Machine-learning estimates, not calculations

| Formula | Method | Remark | Ideal work of separation [J/m^2] |
|---|---|---|---|
| film of TbMg(111) on α-W(110) | ML-estimated r2SCAN+rVV10 | - | 3.2 |
| Ti-terminated Ti₃SiC₂(0001) covered by Re(0001) | ML-estimated r2SCAN+rVV10 | this method has passed no lab check, and failed one on pairs that react | 5.2 |